Predictions of a model fitted to DFT for materials that may not exist (not simulated directly):

With ML-DFT (r2SCAN), we obtain for a dilute Si solute in Ag (Fm-3m) a dissolution energy from the elemental solute of 0.88 eV.

Calculations on Fe15AlB32 (Cm) with ML-DFT (r2SCAN) yield an unscreened plasma frequency of 1.58 eV.

With ML-DFT (r2SCAN), we obtain for a (001)-oriented surface of Rh2Pd2In3Nd2 (P4/mmm, No. 123) a surface energy γ of 1.15 J/m2.

Calculations on Ga2Cd5Sb2S5 (Imm2, No. 44) (temp. 300 K) with ML-r²SCAN+rVV10 yield a lattice thermal conductivity without isotope scattering of 4.4 W m-1 K-1.

With ML-r²SCAN+rVV10, we obtain for a (100)-oriented surface of SnCa3O (Pm-3m, No. 221) a surface energy γ of 1.13 J/m2.

Calculations on Mo2Sn3Gd3SrO10 (Pm, No. 6) with ML-DFT (r2SCAN) yield a predicted VBM–CBM gap of 0.00 eV.

Calculations on In2Y2Na2O7 (P-31m, No. 162) with ML-DFT (r2SCAN) yield a shear modulus G of 41.0 GPa.

Calculations on the Ag(100)/monolayer BiOI junction with ML-r²SCAN+rVV10 with HSE06 band edges (remark: this method failed a lab check) yield an n-SBH of -0.57 eV.

Calculations on AgAl3Na2S6 (P41212, No. 92) with ML-hybrid DFT (HSE06) yield an optical dielectric constant of 4.20.

Calculations on the orthorhombic Y3Ge5(001)/orthorhombic PbZrO3(100) interface with ML-r²SCAN+rVV10 with HSE06 band edges (remark: this method failed a lab check) yield an n-SBH of 1.66 eV.

Calculations on amorphous Zr38Si33Ti29 oxynitride with 49% N with ML-r²SCAN with HSE06's shift (remark: a learned potential made the glass; this method failed a lab check) yield a predicted Eg (Tauc) of 3.20 eV.

With ML-HSE06+SOC, we obtain for the interface of In0.5Al0.375Ga0.125As with GaAs1−xSbx (x = 0.8125), coherently strained to (001)-oriented InP (remark: this method failed a lab check) a conduction band offset ΔEc (positive if lower in In0.5Al0.375Ga0.125As) of 0.36 eV.

Calculations on the interface of In0.3125Ga0.6875As0.6875P0.3125 with InxGa1−xAs (x = 0.0625), coherently strained to (001)-oriented GaAs with ML-HSE06+SOC (remark: this method failed a lab check) yield a valence band offset ΔEv (positive if lower in In0.0625Ga0.9375As) of -0.07 eV.

Calculations on amorphous Si48Ni27Nb25 oxynitride with 36% N with ML-r²SCAN+rVV10 (remark: a learned potential made the glass) yield a Young's modulus E of 114 GPa.

Calculations on Pd2Ir (Pnma, No. 62) with ML-r²SCAN, quasi-harmonic to first order yield an αV/3 at 300 K (r2SCAN) of 10.0 ppm/K.

With ML-DFT (PBEsol), we obtain for titanium ditelluride (Pnma, No. 62) a shear modulus G of 19.9 GPa.

With ML-hybrid DFT (HSE06), we obtain for IrLaGeSi (P21/m, No. 11) a predicted VBM–CBM gap of 0.00 eV.

Calculations on the (0001) surface of Rb2Gd2Ga8Ag6Sn (P-3m1) with ML-DFT (r2SCAN) yield a surface energy γ of 0.22 J/m2.

With ML-hybrid DFT (HSE06), we obtain for a (302)-oriented surface of NiAs2S4 (P21/c, No. 14) (from the bulk band edges) an IP of 6.14 eV.

With ML-r²SCAN+rVV10 with HSE06 band edges, we obtain for an Al-on-Ba antisite in Al2Ba3P4 (C2/c, No. 15) (remark: further charges may be stable) a (+/0) defect level above the top of the valence band of 1.17 eV.

Calculations on the (041) surface of TaW5Mo2 (Pbam) with ML-DFT (r2SCAN) yield a surface energy γ of 3.41 J/m2.

Calculations on Mo4GaSiC2 (P-6m2) with ML-DFT (r2SCAN) yield an unscreened plasma frequency of 4.86 eV.

Calculations on the Td-WTe2/monolayer ZrSe2 junction with ML-r²SCAN+rVV10 yield an unrelaxed work of separation W_sep of 0.27 J/m2.

With ML-DFT (r2SCAN), we obtain for a neutral missing N atom in W2La2N5 (P4/mmm, No. 123) (N-rich chemical potentials) an E_form of 1.89 eV.

Calculations on amorphous B78C15H7 at 1.956 g/cm³ with ML-r²SCAN+rVV10 (remark: a learned potential made the glass) yield a per-atom formation energy of 0.28 eV atom⁻¹.

Calculations on the Ru(0001)/PbF2(111) interface with ML-r²SCAN+rVV10 with HSE06 band edges yield an n-SBH of 2.38 eV.

Calculations on BaSnO3/La0.5Y0.5LuO3 on Ba0.5Sr0.5ZrO3(001) with an ML model of a dielectric-dependent hybrid+SOC (remark: this method failed a lab check) yield a conduction band offset ΔEc (positive if lower in BaSnO3) of 3.95 eV.

With ML-DFT (r2SCAN), we obtain for SrCdO2 (R3m, No. 160) a bulk modulus B0 of 88 GPa.

Calculations on a (10-11)-oriented surface of Pd2AgTe6 (R-3, No. 148) with ML-DFT (r2SCAN) yield a work function Φ of 4.88 eV.

With ML-HSE06+SOC, we obtain for Zn0.6875Cd0.3125Se/Zn0.5625Mg0.4375S0.1875Se0.8125 on Zn0.75Cd0.25Se(001) (remark: this method failed a lab check) a conduction band offset ΔEc (positive if lower in Zn0.6875Cd0.3125Se) of 0.49 eV.

With ML-DFT (r2SCAN), we obtain for W2SrErO8 (R3, No. 146) an εs of 18.2.

With ML-r²SCAN+D3, we obtain for a-Ge21Si7S72 (remark: a learned potential made the glass) a ΔE_form of -0.30 eV atom⁻¹.